cubic Mg4TiSc (211) [F-43m]
functional: ML-r2SCAN
surface energy: 1.06 J m-2

trigonal Ti4SiB7 (11-20) [P-3m1]
functional: ML-r2SCAN
vacuum work function: 4.26 eV

tetragonal CaBa2Si4B2O14 [I-42m]
functional: ML-r2SCAN
static relative permittivity: 7.8

orthorhombic Cu3IrHf4 (011) [Pmmm]
functional: ML-r2SCAN
surface energy: 1.96 J m-2

a-Si69N21Zr10 (2.881 g/cm3)
functional: ML-r2SCAN+rVV10
remark: a learned potential made the glass
formation energy: -0.28 eV atom⁻¹

Ba3Ac6Pd10Ru5 [P63/mmc]
functional: ML-r2SCAN
plasma frequency: 1.88 eV

orthorhombic Tl5Pd19 [Pmmm]
functional: ML-r2SCAN
shear modulus: 37.3 GPa

güggenite (MgCu2O3), neutral point defect V_Cu, Cu-rich
functional: ML-r2SCAN
E_form: 1.97 eV

amorphous Ta2O5-doped SiO2 (5.8 mol% Ta2O5)
functional: ML-r2SCAN with HSE06's shift
remark: a learned potential made the glass; this method failed a lab check
predicted Tauc-plot optical bandgap: 5.92 eV

monoclinic Ca2LiSiN3 [P2_1/c]
functional: ML-r2SCAN
heat of formation: -1.23 eV atom⁻¹

tetragonal Al23In8BP32 [P-42m]
functional: ML-r2SCAN and r2SCAN+rVV10
ε_∞: 7.90

ZrSiTe [P4/nmm], (001) surface
functional: ML-RPBE
DFT-RPBE adsorption energy E_ads of Cl: 0.50 eV